ML-DFT (r2SCAN) gives ZrO₂ with a W₃Pt overlayer (remark: a learned potential made the glass; this method failed a lab check) an effective work function (EWF) of 4.2 eV.
ML-DFT (r2SCAN) predicts that SiO₂ with an AgZr overlayer (remark: a learned potential made the glass; this method failed a lab check) has an effective work function (EWF) of 3.8 eV.
ML-DFT (r2SCAN) gives HfO₂ with a NbSi overlayer (remark: a learned potential made the glass; this method failed a lab check) an effective work function (EWF) of 3.9 eV.
ML-DFT (r2SCAN) predicts that ZrO₂ with a crystalline Ti₃MoN₄ overlayer, interfacial oxygen 4.5 nm⁻² (remark: a learned potential made the glass; this method failed a lab check) has an effective work function (EWF) of 4.8 eV.
ML-DFT (r2SCAN) gives Al₂O₃ with a HfSi₃ overlayer (remark: a learned potential made the glass; this method failed a lab check) an effective work function (EWF) of 4.1 eV.
ML-DFT (r2SCAN) gives Al₂O₃ with an Ir₃Tc overlayer, interfacial oxygen 7 nm⁻² (remark: a learned potential made the glass; this method failed a lab check) an effective work function (EWF) of 6.2 eV.
ML-DFT (r2SCAN) gives HfO₂ with a Cd₃Os overlayer (remark: a learned potential made the glass; this method failed a lab check) an effective work function (EWF) of 3.8 eV.
ML-DFT (r2SCAN) predicts that ZrO₂ with a Ti₃Ru overlayer (remark: a learned potential made the glass; this method failed a lab check) has an effective work function (EWF) of 3.8 eV.
ML-DFT (r2SCAN) gives ZrO₂ with a crystalline TaPb overlayer (remark: a learned potential made the glass; this method failed a lab check) an effective work function (EWF) of 3.9 eV.
ML-DFT (r2SCAN) gives HfO₂ with a crystalline W₃Ta overlayer (remark: a learned potential made the glass; this method failed a lab check) an effective work function (EWF) of 3.9 eV.
ML-DFT (r2SCAN) predicts that V3La on amorphous Al2O3 with 2 O/nm² between them (remark: a learned potential made the glass; this method failed a lab check) has an effective work function (EWF) of 3.3 eV.
ML-DFT (r2SCAN) predicts that ZrO₂ with a V₃Zn overlayer (remark: a learned potential made the glass; this method failed a lab check) has an effective work function (EWF) of 4.0 eV.
ML-DFT (r2SCAN) predicts that Al₂O₃ with a LuRh overlayer (remark: a learned potential made the glass; this method failed a lab check) has an effective work function (EWF) of 3.7 eV.
ML-DFT (r2SCAN) gives Al₂O₃ with an In₃Hf overlayer (remark: a learned potential made the glass; this method failed a lab check) an effective work function (EWF) of 4.1 eV.
ML-DFT (r2SCAN) predicts that HfO₂ with a largely disordered MgV overlayer (remark: a learned potential made the glass; this method failed a lab check) has an effective work function (EWF) of 3.4 eV.
ML-DFT (r2SCAN) predicts that Os3Zr on amorphous ZrO2 (remark: a learned potential made the glass; this method failed a lab check) has an effective work function (EWF) of 4.1 eV.
ML-DFT (r2SCAN) predicts that Al₂O₃ with a Ti₃Ni overlayer (remark: a learned potential made the glass; this method failed a lab check) has an effective work function (EWF) of 3.7 eV.
ML-DFT (r2SCAN) gives Ta3Co on amorphous SiO2 (remark: a learned potential made the glass; this method failed a lab check) an effective work function (EWF) of 4.0 eV.
ML-DFT (r2SCAN) gives In3Au on amorphous Al2O3 (remark: a learned potential made the glass; this method failed a lab check) an effective work function (EWF) of 4.0 eV.
ML-DFT (r2SCAN) gives ZrO₂ with a Nb₃Sb overlayer (remark: a learned potential made the glass; this method failed a lab check) an effective work function (EWF) of 4.1 eV.
ML-DFT (r2SCAN) predicts that SiO₂ with a crystalline Ti₃Mo overlayer (remark: a learned potential made the glass; this method failed a lab check) has an effective work function (EWF) of 3.8 eV.
ML-DFT (r2SCAN) predicts that Al₂O₃ with a largely disordered Y overlayer, interfacial oxygen 2 nm⁻² (remark: a learned potential made the glass; this method failed a lab check) has an effective work function (EWF) of 3.3 eV.
ML-DFT (r2SCAN) gives HfSiO₄ with a crystalline W₃MoN₄ overlayer, interfacial oxygen 7 nm⁻² (remark: a learned potential made the glass; this method failed a lab check) an effective work function (EWF) of 5.7 eV.
ML-DFT (r2SCAN) predicts that ZrO₂ with a Ta₃Ru overlayer (remark: a learned potential made the glass; this method failed a lab check) has an effective work function (EWF) of 4.0 eV.
ML-DFT (r2SCAN) gives Al₂O₃ with a crystalline Ti₃Tl overlayer, interfacial oxygen 2 nm⁻² (remark: a learned potential made the glass; this method failed a lab check) an effective work function (EWF) of 3.8 eV.
ML-DFT (r2SCAN) gives Al₂O₃ with a Ru₃Pb overlayer (remark: a learned potential made the glass; this method failed a lab check) an effective work function (EWF) of 4.3 eV.
ML-DFT (r2SCAN) predicts that Ti3Ru on amorphous ZrO2 with 2 O/nm² between them (remark: a learned potential made the glass; this method failed a lab check) has an effective work function (EWF) of 3.7 eV.
ML-DFT (r2SCAN) predicts that Al₂O₃ with a Tl₃Y overlayer (remark: a learned potential made the glass; this method failed a lab check) has an effective work function (EWF) of 3.6 eV.
ML-DFT (r2SCAN) gives Al₂O₃ with a Nb₃Os overlayer (remark: a learned potential made the glass; this method failed a lab check) an effective work function (EWF) of 3.9 eV.
ML-DFT (r2SCAN) predicts that ZrO₂ with a crystalline TaRuN₂ overlayer, interfacial oxygen 4.5 nm⁻² (remark: a learned potential made the glass; this method failed a lab check) has an effective work function (EWF) of 4.7 eV.
ML-DFT (r2SCAN) predicts that ZrO₂ with a W₃Au overlayer, interfacial oxygen 7 nm⁻² (remark: a learned potential made the glass; this method failed a lab check) has an effective work function (EWF) of 4.7 eV.
ML-DFT (r2SCAN) gives HfO₂ with an IrPt overlayer, interfacial oxygen 4.5 nm⁻² (remark: a learned potential made the glass; this method failed a lab check) an effective work function (EWF) of 5.8 eV.